Surrogate-model predictions

* 4H-CSi in P6_3mc, C_i-Sb_Si: surrogate HSE binding energy (positive if they attract) (Sb_Si(+1) + C_i(+2) → Sb_Si–C_i(+3)) -1.37 eV
* tetragonal GeO2, La_Ge-Al_Ge: ML-predicted HSE binding energy (positive if they attract) (Fermi level at the valence band's top) 1.03 eV
* LaAlO3 in R-3c, Co migration by the interstitial mechanism, rhombohedral, charge +2: ML-HSE migration barrier 2.4 eV
* diamond (C), Sr_C-Al_C: ML-estimated HSE binding energy (positive if they attract) (Al_C(0) + Sr_C(+1) → Al_C–Sr_C(+1)) 5.11 eV
* MgO in Fm-3m, Li_i-Sc_Mg: surrogate HSE binding energy (positive if they attract) (Sc_Mg(0) + Li_i(+1) + e⁻ → Sc_Mg–Li_i(0)) 0.55 eV
* zinc-blende TeZn, Ti_Zn-Al_Zn: estimated HSE (remark: shallow levels aren't counted) transition level above valence band (+2/+1) 0.48 eV
* CaF2 in Fm-3m, Al on Ca's site next to Y on Ca's site: ML-HSE binding energy (positive if they attract) (Al_Ca(-1) + Y_Ca(+1) → Al_Ca–Y_Ca(0)) 0.9 eV
* rutile O2Ti, W_Ti-Si_O: ML-estimated HSE (remark: shallow levels aren't counted) transition level above valence band (+6/+4) 2.29 eV
* rutile O2Sn, H_i-Si_Sn: ML-predicted HSE (remark: shallow levels aren't counted) transition level above valence band (+2/+1) 0.01 eV
* baddeleyite-type HfO2, Mo_Hf-Cu_Hf: ML-HSE binding energy (positive if they attract) (Cu_Hf(-2) + Mo_Hf(+1) → Cu_Hf–Mo_Hf(-1)) 1.25 eV
* HfZrO4 in Pc, Ta on Zr's site next to interstitial O, an ordered alloy: estimated HSE binding energy (positive if they attract) (Ta_Zr(+1) + O_i(0) → Ta_Zr–O_i(+1)) 0.01 eV
* Al2O3 in C2/m, Br migration by the interstitial mechanism, θ-phase, charge +3: ML-HSE migration barrier 1.02 eV
* wurtzite OZn, Sr–vacancy pair moving on the Zn sublattice, doubly negative: estimated r²SCAN migration barrier 1.47 eV
* diamond cubic Si, P_Si-C_Si: surrogate HSE binding energy (positive if they attract) (Fermi level at mid-gap) -0.57 eV
* w-AlN, P_N-Ca_Al: surrogate HSE binding energy (positive if they attract) (Ca_Al(+1) + P_N(+2) → Ca_Al–P_N(+3)) 2.29 eV
* ZrSiO4 in I41/amd, Ag on Zr's site next to In on Si's site: ML-estimated HSE binding energy (positive if they attract) (between neutral defects) 0.74 eV
* beta-Ga2O3 in C2/m, Ca on Ga's site next to Sn on Ga's site: ML-estimated HSE binding energy (positive if they attract) (between neutral defects) 3.84 eV
* quartz (O2Si) in P3_221, N_i-F_O: ML-estimated HSE (remark: shallow levels aren't counted) transition level above valence band (+2/+1) 0.58 eV
* cubic O3Y2, Fe_i-Cd_Y: ML-predicted HSE binding energy (positive if they attract) (Fermi level at mid-gap) 0.79 eV
* wurtzite GaN in P63mc, Cd on Ga's site next to Y on Ga's site: surrogate HSE (remark: shallow levels aren't counted) transition level above valence band (+1/0) 0.01 eV
* zinc-blende AsGa in F-43m, Mn_i-Cu_i: ML-estimated HSE (remark: shallow levels aren't counted) transition level above valence band (0/-1) 1.34 eV
* β-N4Si3, Sr_Si-Ge_Si: ML-HSE binding energy (positive if they attract) (Ge_Si(0) + Sr_Si(+1) → Ge_Si–Sr_Si(+1)) 0.2 eV
* HfO4Si in I4_1/amd, Zr_Si-Mg_Si: ML-HSE binding energy (positive if they attract) (between neutral defects) 0.48 eV
* wurtzite BeO, La_Be-Fe_Be: ML-HSE binding energy (positive if they attract) (Fermi level at mid-gap) 0.29 eV
* zinc-blende BN, Pd interstitial migration, net charge 0: ML-predicted r²SCAN migration barrier 1.06 eV
* hexagonal La2O3, Cd_La-C_La: estimated HSE binding energy (positive if they attract) (C_La(+1) + Cd_La(-1) → C_La–Cd_La(0)) 0.66 eV
* GaInO4Zn in P2/m, S_O-Ca_In, chemically ordered alloy: surrogate HSE (remark: shallow levels aren't counted) transition level above valence band (+1/-1) 1.6 eV